Q: What does ML-DFT-r2SCAN give for a-La0.56Si0.24Al0.2Ox (remark: a learned potential made the glass)?
A: The predicted band gap including tail states is 4.32 eV.

Task: estimate the ML-DFT-HSE06 result for amorphous Ge60Si8Se32 (remark: a learned potential made the glass).
Answer: predicted Eg excluding tail states 1.61 eV

Task: estimate the ML-DFT-HSE06 result for amorphous Si12Ge15Ga73 (remark: a learned potential made the glass).
Answer: predicted Eg excluding tail states 1.89 eV

Task: estimate the ML-DFT-HSE06 result for a-S0.82As0.12Mg0.06 (remark: a learned potential made the glass).
Answer: predicted Eg excluding tail states 2.88 eV

Task: estimate the ML-DFT-HSE06 result for a-Te0.81Ge0.09Si0.06As0.04 (remark: a learned potential made the glass).
Answer: predicted Eg excluding tail states 1.29 eV

Task: estimate the ML-r2SCAN+D3 result for a-Te0.78As0.11Se0.08Mg0.03 (remark: a learned potential made the glass).
Answer: predicted Eg excluding tail states 0.93 eV

Q: What does ML-DFT-r2SCAN give for a-Al0.76Sr0.19Si0.05Ox (remark: a learned potential made the glass)?
A: The predicted band gap including tail states is 4.06 eV.

Q: What does ML-DFT-HSE06 give for a-Se0.42Ge0.31Si0.17As0.1 (remark: a learned potential made the glass)?
A: The predicted Eg excluding tail states is 1.87 eV.

Q: What does ML-DFT-r2SCAN give for amorphous gallium lanthanum oxide (La/(Ga+La) = 0.09) (remark: a learned potential made the glass)?
A: The predicted band gap including tail states is 3.27 eV.

Q: What does ML-DFT-HSE06 give for amorphous Ge43Sb7Te50 (remark: a learned potential made the glass)?
A: The predicted Eg excluding tail states is 1.21 eV.

Task: estimate the ML-DFT-HSE06 result for amorphous Sb22Ge10Al9Se59 (remark: a learned potential made the glass).
Answer: predicted Eg excluding tail states 2.15 eV

Q: What does ML-r2SCAN+D3 give for a-Se0.82As0.13Ge0.05 (remark: a learned potential made the glass)?
A: The predicted Eg excluding tail states is 1.65 eV.